Estimated by a model fitted to DFT

| Formula | Space group | System | Method | Binding energy (positive if they attract) (Hf_Al(+1) + Y_Al(+1) → Hf_Al–Y_Al(+2)) [eV] |
|---|---|---|---|---|
| α-Al$_2$O$_3$ | R-3c, No. 167 | substitutional hafnium on the aluminum site neighboring substitutional yttrium on the aluminum site (Hf$_{\mathrm{Al}}$–Y$_{\mathrm{Al}}$) | ML-predicted hybrid DFT (HSE06) | -0.1 |